According to ML-HSE06, TiNiF2 (C2/m) has an estimated bandgap energy of 0.00 eV.

At the ML-HSE06 level, LiMgScTeO6 (P1) shows an estimated bandgap energy of 5.20 eV.

At the ML-HSE06 level, Hg3MnTe4 (I-42m) shows an estimated bandgap energy of 0.66 eV.

At the ML-HSE06 level, strontium magnesium tungstate (C2/m) shows an estimated bandgap energy of 4.49 eV.

According to ML-HSE06, PbTi(BO3)2 (R-3) has an estimated bandgap energy of 3.91 eV.

According to ML-HSE06, Ba5Sr9Ca6Nb5O35 (P4/mmm) has an estimated bandgap energy of 0.04 eV.

At the ML-HSE06 level, As2V3Se6 (P63/mcm) shows an estimated bandgap energy of 0.00 eV.

At the ML-HSE06 level, Sr2PtO4 (Pca21) shows an estimated bandgap energy of 2.19 eV.

At the ML-HSE06 level, MgMnNb4O12 (C2) shows an estimated bandgap energy of 3.56 eV.

At the ML-HSE06 level, Na3AlGeH10 (C2) shows an estimated bandgap energy of 3.57 eV.

According to ML-HSE06, SmSc2Ga2Ag3S9 (P-1) (remark: 4f levels left out) has an estimated bandgap energy of 2.49 eV.

According to ML-HSE06, BiFeTaO5 (P4/mmm) has an estimated bandgap energy of 1.77 eV.

According to ML-DD-r²SCANH with spin-orbit coupling, MgHg2Cu2Te5 (C2) has an estimated bandgap energy of 0.51 eV.

At the ML-HSE06 level, C2H7ClN4O4S (P-1) shows an estimated bandgap energy of 5.35 eV.

According to ML-HSE06, V3O4F2 (Pmn21) has an estimated bandgap energy of 1.31 eV.

According to ML-HSE06, Ba4SrZn2GeO9 (P21/m) has an estimated bandgap energy of 4.49 eV.